Learned estimates of DFT results for real and hypothetical materials (not first-principles results).

| formula | space group | case | functional | remark | result |
|---|---|---|---|---|---|
| Mn3Tl2F8 | C2/m, #12 | - | ML-r2SCAN+U+rVV10 | - | elastic stiffness constant C44 10.5 GPa |
| Na4AgCl5 | C2/c, #15 | - | ML-DFT (r2SCAN) | - | calculated density 2.83 g/cm³ |
| Tm2O3 (thulium sesquioxide) | P2_1/c, #14 | - | ML-r2SCAN+rVV10 | - | maximum phonon gap 18 cm⁻¹ |
| SrLa6Te8 | Fm-3m | - | ML-r2SCAN+rVV10 | - | density of states at the Fermi level with spin-orbit coupling 0.394 per eV per atom |
| Ca2NdTaO6 | Pc, #7 | neutral vacant oxygen site | ML-hybrid DFT (HSE06) | 4f moments left out | change in total cell magnetization due to one vacancy -0.002 Bohr magnetons |
| Cd3MnTe4 | P-43m, #215 | - | ML-r2SCAN+rVV10 | - | ΔE to next VB (same spin) 0.007 eV |
| Pd2RhSe4 | P4mm, #99 | - | ML-r2SCAN+rVV10 | - | interband contribution to ε_2 at 0.5 eV 48 |
| CsTa4N7 | Pnma, #62 | - | ML-DFT (r2SCAN) | - | polaron mass for electrons 1.35 mₑ |